Values estimated by a neural network for materials that may not exist (not simulated directly):

Within ML-DFT-HSE06, the (010) surface of FrH2AsO4 in Fdd2 (from the bulk band edges) is found to have an ionization potential of 7.75 eV.

Within ML-DFT-r2SCAN, the (010) surface of InTaO4 in P2/c (from the bulk band edges) is found to have an ionization potential of 7.31 eV.

Ca6O12Pb2Pd3(010) surface in P21/m, monoclinic (from the bulk band edges) was studied in ML-DFT-HSE06, where its ionization potential equals 4.62 eV.

CrCs2F6Na(110) surface in I4/mmm, tetragonal (from the bulk band edges) was studied in ML-DFT-HSE06, where its ionization potential equals 7.04 eV.